Surrogate-model predictions

| crystal | theory | work of separation W_sep [J m⁻²] |
|---|---|---|
| Fm-3m SrTe(100) on F-43m BeS(100) | ML-estimated r2SCAN+rVV10 | 1.1 |